Estimated by a model fitted to DFT

Formula & Method & Remark & Result \\
\hline
Im-3m W(100) on I4/mmm In(001) & surrogate r2SCAN+rVV10 & - & work per unit area to separate the interface into two free surfaces 3.6 J/m2 \\
C2/m Sr₂Ru₃O₁₀(100) on Pm-3n Cr₃Si(111) & surrogate r2SCAN+rVV10 & - & work per unit area to separate the interface into two free surfaces 3.6 J/m2 \\
P6₄22 TaSi₂(10-10) on R3m NiS(02-21) & surrogate r2SCAN+rVV10 & - & work per unit area to separate the interface into two free surfaces 3.1 J/m2 \\
I4/mmm Ba2ZrO4(001) on P63/mmc MoTe2(0001) & surrogate r2SCAN+rVV10 & - & work per unit area to separate the interface into two free surfaces 0.4 J/m2 \\
Pnma P₂O₅(100) on P3₂21 CaIr₂P₂(10-10) & surrogate r2SCAN+rVV10 & - & work per unit area to separate the interface into two free surfaces 0.6 J/m2 \\
Fd-3m YPt₂(110) on Fd-3m Ge(110) & surrogate r2SCAN+rVV10 & this method failed a lab check: work of separation & work per unit area to separate the interface into two free surfaces 2.4 J/m2 \\
Pt(001) in contact with 4H-structured SiC(11−20) & surrogate r2SCAN+rVV10 & this method failed its lab check & reversible work per unit area to separate the interface into two free surfaces 4 J/m2 \\
P63/mmc WB2(0001) on Pmmn RuB2(110) & surrogate r2SCAN+rVV10 & - & work per unit area to separate the interface into two free surfaces 5.8 J/m2 \\